Estimates, from a fitted model

# ML-estimated band gap [eV]; ML-estimated formation enthalpy [eV/atom]; ML-estimated thermal conductivity [W/(m K)]; ML-estimated volume per atom [Å³]; ML-estimated characteristic Debye temperature [K]
GePS3 is 2.6 -0.34 2.84 23.0 223
BaZr(AsO4)2 is 4.8 -2.49 2.78 15.64 349
CsGaSc4O8 (cesium gallium scandium oxide) is 5.1 -3.40 3.21 13.34 500
Ag1.8S0.98O0.02 is 1.1 -0.11 0.332 19.05 160
Cd0.96Y0.04O (cadmium yttrium oxide) is 2.7 -1.43 4.99 13.28 337
TePbO4 is 3.2 -1.23 2.03 14.20 274
Fe2MgTmSbP2 is 0.06 -0.75 2.39 17.61 346
BiI0.1Br0.9 is 0.31 -0.48 0.54 34.6 108